# Estimates from a network trained on simulations for possibly hypothetical materials (not first-principles results)

When the I$\bar{4}$2d ZnSnSb$_{2}$(110)/P6$_{3}$/mmc GaS(0001) interface is calculated with ML-r2SCAN+rVV10, the shortest distance across is 3.61 Å.

When I4/mcm Mo5Si3(101) on Pnma Cs2S(101) is calculated with ML-r2SCAN+rVV10, the shortest distance across is 2.34 Å.

When the Pnma Pt$_{3}$Ge$_{2}$(001)/Fm$\bar{3}$m Pt(111) interface is calculated with ML-r2SCAN+rVV10, the shortest distance across is 2.47 Å.

We ran ML-r2SCAN+rVV10 on the P$\bar{3}$m1 Ho$_{2}$O$_{2}$Se(01$\bar{1}$1)/F$\bar{4}$3m BeTe(110) interface and found that its shortest distance across is 1.58 Å.

When the P4$_{2}$/nmc ZrO$_{2}$(001)/Pnnm CuSe$_{2}$(010) interface is calculated with ML-r2SCAN+rVV10, the shortest distance across is 2.68 Å.

When the Fm$\bar{3}$m PbSe(100)/Pm$\bar{3}$m TlCl(100) interface, coincidence cell 2 is calculated with ML-r2SCAN+rVV10, the shortest distance across is 3.29 Å.

We ran ML-r2SCAN+rVV10 on the Fm$\bar{3}$m NdS(100)/C2/c Y$_{2}$SiO$_{5}$(10$\bar{1}$) interface and found that its shortest distance across is 2.36 Å.

We ran ML-r2SCAN+rVV10 on the Pnma CuSbS$_{2}$(001)/Fm$\bar{3}$m Cu(111) interface and found that its shortest distance across is 2.28 Å.